Estimated by a model fitted to DFT

Task: estimate the estimated HSE06 result for an empty Te lattice site directly beside a vacancy left by a missing Zn atom in ZnTe in F-43m.
Answer: fixed-charge binding energy (q = 0) 1.7 eV

Task: estimate the ML-estimated HSE06 hybrid DFT result for a vanadium interstitial complexed with phosphorus incorporated on the oxygen sublattice in alpha-quartz silica.
Answer: binding energy (positive if they attract) (P_O(+1) + vanadium_i(+2) → P_O–vanadium_i(+3)) -0.54 eV